Every entry in this file is a machine-learned estimate of what the listed functional would return, not a calculated or measured result. Some random noise has been added.

For the Sc_Si substitutional defect and substitutional vanadium on neighbouring sites in silicon, the complex binding energy (sum of the two neutral formation energies minus that of the neutral pair) expected from estimated HSE06 is 3.1 eV.
The table lists the estimated r2SCAN+rVV10 relaxed interfacial work of separation for β-gallia-type Ga2O3(100) coated with Rh(111), with Cl at a coverage of 0.44 ML at the boundary (remark: this method failed a lab check: a work of adhesion's change between two substrates) as 0.38 J/m².
With the estimated r2SCAN functional, the work of adhesion (energy per area to part the interface into relaxed surfaces, leaving the impurity where the energy is lower) for the RuAl(110)/β-gallia-type Al2O3(100) interface with S impurities at 1.0e15 cm⁻² (remark: not checked against measurements) works out to 0.10 J/m2.
Based on estimated r2SCAN, the interfacial work of separation for Au(111)/MoB(112) (α-MoB structure) with 0.62 ML of S between film and substrate (remark: not checked against measurements) is estimated at about 0.02 J/m².
Within estimated HSE06, the defect-pair binding energy (all species neutral, positive for attraction) for CeO2 containing Li at an interstitial site and the V_O defect as nearest neighbours comes to about 1.32 eV.
For a system consisting of a complex of the Zn_Ge substitutional defect and Fe on the Ge sublattice at nearest-neighbour separation in SiGe, the estimated HSE06 pair stabilization energy (energy saved by combining two neutral defects into a neutral complex) is 0.3 eV.
Estimated r2SCAN impurity-modified work of separation for the Sn(100)/SnO2(101) (rutile structure) stack with 5.5e14 atoms/cm² of B between the layers (remark: not checked against measurements): 0.0 J/m².
Density functional theory with estimated r2SCAN puts the interface segregation energy (referenced to the dopant inside the semiconductor, negative if the best interface site attracts it) for the Tl/Ge(110) interface with Al on the Ge sublattice (remark: an idealized interface) at -0.4 eV.
For C occupying one Si site and Cd on the Si sublattice side by side in silicon (remark: all defects neutral), estimated HSE06 gives the defect-pair binding energy as 0.91 eV.
Our estimated HSE06 estimate of the defect binding energy (pair and separate parts all uncharged, positive means bound) for substitutional Bi on the Si site adjacent to an extra Cu atom between lattice sites in silicon is 0.1 eV.
